Estimated by a model fitted to DFT

AuSn(101̄0) covered by LiZn(111) by ML-predicted r²SCAN+rVV10 => work of separation per unit area 1.69 J/m^2
RbTbSe₂(101̄4) covered by Mo₂N(101) by ML-predicted r²SCAN+rVV10 (remark: this method failed a lab check: work of separation) => work of separation per unit area 1.8 J/m^2
Y₅Si₃(101̄0) covered by Nb₄AlC₃(0001) by ML-predicted r²SCAN+rVV10 => work of separation per unit area 3.49 J/m^2
CaWO₄(001) covered by TiIr₃(100) by ML-predicted r²SCAN+rVV10 (remark: this method failed a lab check: work of separation) => work of separation per unit area 1.94 J/m^2
YH₂(110) covered by ScB₁₂(110) by ML-predicted r²SCAN+rVV10 => work of separation per unit area 3.43 J/m^2
ZnGeN₂(100) covered by Cu₂MgSiSe₄(010) by ML-predicted r²SCAN+rVV10 => work of separation per unit area 0.93 J/m^2
Hf₃Si₂(110) covered by Pd(111) by ML-predicted r²SCAN+rVV10 => work of separation per unit area 5.46 J/m^2
Ni₃Ge(100) covered by cubic TaN(100) by ML-predicted r²SCAN+rVV10 => work of separation per unit area 3.8 J/m^2
RhSi(110) covered by TiTe₂(0001) by ML-predicted r²SCAN+rVV10 => work of separation per unit area 0.67 J/m^2
Pm-3m MgAg(111) on P63/mmc CrSb(0001) by ML-predicted r²SCAN+rVV10 => work of separation per unit area 1.91 J/m^2
Ti₅Si₄(001) covered by Ta₂Se(001) by ML-predicted r²SCAN+rVV10 => work of separation per unit area 1.31 J/m^2
ThTe(110) covered by TiIr₃(111) by ML-predicted r²SCAN+rVV10 => work of separation per unit area 3.24 J/m^2
Fm-3m KF(100) on I41/a SrZnF4(001) by ML-predicted r²SCAN+rVV10 => work of separation per unit area 0.57 J/m^2
Pm-3m TiRe(110) on R-3m RbDyO2(10-14) by ML-predicted r²SCAN+rVV10 (remark: this method failed a lab check: work of separation) => work of separation per unit area 1.4 J/m^2
SrO(100) covered by tetragonal GeO₂(100) by ML-predicted r²SCAN+rVV10 => work of separation per unit area 0.66 J/m^2
P63/mmc V2AlC(0001) on F-43m AlSb(111)A by ML-predicted r²SCAN+rVV10 (remark: this method failed a lab check: work of separation) => work of separation per unit area 2.97 J/m^2
R-3m Bi3Se4(0001) on Pm-3m PrB6(111) by ML-predicted r²SCAN+rVV10 => work of separation per unit area 0.53 J/m^2
YCuO₂(112̄0) covered by Ti₃InN(100) by ML-predicted r²SCAN+rVV10 (remark: this method failed a lab check: work of separation) => work of separation per unit area 2.22 J/m^2
P6/mmm AlB2(10-12) on Fmmm Rb2P3(111) by ML-predicted r²SCAN+rVV10 (remark: this method failed a lab check: work of separation) => work of separation per unit area 0.83 J/m^2
hexagonal C(0001) covered by YRh₂(110) by ML-predicted r²SCAN+rVV10 => work of separation per unit area 1.06 J/m^2
Pna21 ZnGeN2(010) on Pbcn MgNb2O6(100) by ML-predicted r²SCAN+rVV10 => work of separation per unit area 1.53 J/m^2
WSe₂(0001) covered by Pa(110) by ML-predicted r²SCAN+rVV10 (remark: this method failed a lab check: work of separation) => work of separation per unit area 1.49 J/m^2
Ti₆O(101̄0) covered by HoTl(110) by ML-predicted r²SCAN+rVV10 => work of separation per unit area 2.89 J/m^2
Co₃O₄(100) covered by SrRuO₃(010) by ML-predicted r²SCAN+rVV10 (remark: this method failed a lab check: work of separation) => work of separation per unit area 2.92 J/m^2